ML estimates for possibly hypothetical materials (not simulated directly)

[ML-r2SCAN+rVV10] AlN(0001)A deposited on LuPd(110) (remark: this method failed a lab check): separation work = 2.94 J/m^2